Surrogate-model predictions

monoclinic HfO2, Ta on Hf's site next to interstitial Cr by ML-HSE06 => energy lowering upon pairing, Ta_Hf(+1) + Cr_i(+2) → Ta_Hf–Cr_i(+3) -0.29 eV